These calculated values have been blurred a little, so none is exact.

We report the approximate hybrid DFT (HSE06) binding energy of the complex (Fermi level in the middle of the gap, energy released on pairing) for the Ga_{As}-Zn_{Ga} associate in ZB GaAs as about -0.21 eV.
Checked the approximate hybrid DFT (HSE06) binding energy of the complex (Fermi level in the middle of the gap, energy released on pairing) for the C_{O}-Ge_{Al} associate in corundum (Al₂O₃) and got about 1.82 eV.
Turning to the Al_{Zr}-Sc_{Zr} associate in monoclinic ZrO₂ (P2₁/c) (remark: the host may rearrange around Al_Zr–Sc_Zr(0); the host may rearrange around Al_Zr(+1); the host may rearrange around Sc_Zr(+1)), the approximate hybrid DFT (HSE06) binding energy of the complex (Fermi level at the host's own trapped hole's level, energy released on pairing) amounts to 0.5 eV.
Approximate DFT (r2SCAN) predicts the binding energy of the complex ((Sr_{Hf}–Ta_{Hf})[+2] formed from Sr_{Hf}[+1] + Ta_{Hf}[+1], energy released on pairing) for the Sr_{Hf}-Ta_{Hf} associate in ordered Hf₀.₅Zr₀.₅O₂ (Pc, compositionally ordered alloy) (remark: the host may rearrange around Sr_Hf–Ta_Hf(+2); the host may rearrange around Sr_Hf(+1)) to be about 0.01 eV.
Entry for O on C's site next to interstitial H in 4H-SiC (P63mc): approximate hybrid DFT (HSE06) binding energy of the complex (Fermi level at the conduction band minimum, energy released on pairing) = about 0.18 eV.
Using approximate hybrid DFT (HSE06), we find that the binding energy of the complex (Fermi level in the middle of the gap, energy released on pairing) for the Cd_{In}-Sn_{In} associate in zinc blende InP is 0.19 eV.
